# ML estimates for materials that may not exist (not first-principles results)

| formula | symmetry | case | method | remark | result |
|---|---|---|---|---|---|
| two-layer CaSeO3 | - | - | ML-r²SCAN+rVV10 | this method failed a lab check | work of separation 0.311 J/m² |
| amorphous Ge30Si27Al25B18 oxynitride with 22% N | - | - | ML-r²SCAN+rVV10 | a learned potential made the glass | formation energy -2.12 eV/atom |
| BaAu2BiSb | P4/nmm | - | ML-r²SCAN+rVV10 | - | shear modulus 21.3 GPa |
| Cs2Mg3In2Ag | Pmmm, No. 47 | - | ML-DFT (r2SCAN) | - | formation energy -0.11 eV per atom |
| Co66B27Nb7 glass | - | - | ML-DFT (r2SCAN) | a learned potential made the glass | formation energy -0.04 eV/atom |
| WO(P2O7) | C2/m | interstitial H | ML-hybrid DFT (HSE06) | further charges may be stable | transition level above valence band (+1/0) 2.64 eV |
| Cu4GeO4 | Pcca, No. 54 | at T = 300 K | ML-DFT (r2SCAN) | - | isotopically pure lattice thermal conductivity 2.50 W/(m K) |
| Cs3Ho6V6O25 | Fd-3m, No. 227 | - | ML-r²SCAN+rVV10 | - | plasma frequency 0.38 eV |